Machine-learning estimates, not calculations

compound; functional; remark; work per unit area to separate the interface into two free surfaces [J/m^2]
film of Y5Ge3(10-10) on ErNiSb(110); ML-estimated r2SCAN+rVV10; this method failed a lab check: work of separation; 2.3
film of VP(10-10) on ZrN(100); ML-estimated r2SCAN+rVV10; -; 1.9
film of Nb3Al2C(100) on Pd4Se(001); ML-estimated r2SCAN+rVV10; -; 4.7
Pnma YCuS2(101) on P4/nmm SnO(001); ML-estimated r2SCAN+rVV10; -; 0.5
I-4 Ni3P(110) on C2/m Sr2Ru3O10(100); ML-estimated r2SCAN+rVV10; -; 1.3
Im-3m W(110) on Pm-3m CoAl(110); ML-estimated r2SCAN+rVV10; -; 5.2
film of Ti(10-11) on Pd5B2(100); ML-estimated r2SCAN+rVV10; -; 4.4
film of FeAs2(001) on Cu2ZnSiTe4(103); ML-estimated r2SCAN+rVV10; -; 1.1
film of rock-salt NbN(100) on Zr2Ni(110); ML-estimated r2SCAN+rVV10; -; 3.2
Aea2 Si2CN4(100) on P21/m TiS3(001); ML-estimated r2SCAN+rVV10; -; 0.3
film of MnPt(001) on SrO2(001); ML-estimated r2SCAN+rVV10; this method failed a lab check: work of separation; 3.6
Pm-3m CoAl(110) on Pnma Nb2C(100); ML-estimated r2SCAN+rVV10; -; 3.3